Estimated by a model fitted to DFT

{"formula": "CuAu-I ordered In₀.₅Ga₀.₅As", "sg": "P-4m2", "case": "Nb_In–Niᵢ complex, ordered alloy", "xc": "surrogate hybrid DFT (HSE06)", "remark": "shallow levels aren't counted", "(2+/0) charge transition level below the CBM [eV]": 0.37}
{"formula": "beta-Ga₂O₃", "sg": "C2/m", "case": "Zn_Ga–Coᵢ complex", "xc": "ML-estimated hybrid DFT (HSE06)", "remark": "shallow levels aren't counted", "(1+/0) charge transition level above the VBM [eV]": 3.05}
{"formula": "wurtzite GaN", "sg": "P6₃mc", "case": "F_N–Zr_Ga complex", "xc": "ML-predicted hybrid DFT (HSE06)", "pairing energy for EF at the CBM (isolated defects minus complex) [eV]": 0.56}
{"formula": "SiC", "sg": "F-43m", "case": "Fe migration by the vacancy mechanism, 3C, on Si's site, paired with a vacancy of Si, charge +3", "xc": "estimated DFT (r2SCAN)", "migration barrier [eV]": 5.63}
{"formula": "cubic CdTe", "case": "Sn_Cd–Naᵢ complex", "xc": "ML-predicted hybrid DFT (HSE06)", "pairing energy for neutral defects (isolated defects minus complex) [eV]": 0.23}
{"formula": "diamond-cubic Ge", "sg": "Fd-3m", "case": "Cl on Ge's site next to N on Ge's site", "xc": "ML-predicted hybrid DFT (HSE06)", "pairing energy for Cl_Ge[2+] + N_Ge[0] -> (Cl_Ge-N_Ge)[2+] (isolated defects minus complex) [eV]": 2.75}
{"formula": "O₂Zr", "sg": "P4₂/nmc", "case": "Ag hopping between interstitial positions, tetragonal, q=0", "xc": "ML-estimated hybrid DFT (HSE06)", "migration barrier [eV]": 1.36}
{"formula": "α-quartz SiO2", "sg": "P3221", "case": "Ca on Si's site next to interstitial vanadium (V, which isn't a vacancy)", "xc": "ML-estimated hybrid DFT (HSE06)", "pairing energy for Ca_Si[2−] + vanadiumᵢ[1+] -> (Ca_Si-vanadiumᵢ)[1−] (isolated defects minus complex) [eV]": 3.01}
{"formula": "cubic In₂O₃", "case": "Liᵢ–Nᵢ complex", "xc": "surrogate hybrid DFT (HSE06)", "remark": "shallow levels aren't counted", "(3+/2+) charge transition level above the VBM [eV]": 0.9}
{"formula": "HfSiO4", "sg": "I41/amd", "case": "N on O's site next to Re on Si's site", "xc": "surrogate hybrid DFT (HSE06)", "pairing energy for N_O[5+] + Re_Si[3+] -> (N_O-Re_Si)[8+] (isolated defects minus complex) [eV]": -3.31}
{"formula": "HfO2", "sg": "P21/c", "case": "As migration by the vacancy mechanism, monoclinic, on O's site, paired with a vacancy of O, charge +1", "xc": "ML-estimated DFT (r2SCAN)", "migration barrier [eV]": 2.87}
{"formula": "rutile TiO2", "sg": "P42/mnm", "case": "As on Ti's site next to a vacancy of O", "xc": "ML-predicted hybrid DFT (HSE06)", "remark": "shallow levels aren't counted", "(3+/1+) charge transition level above the VBM [eV]": 2.6}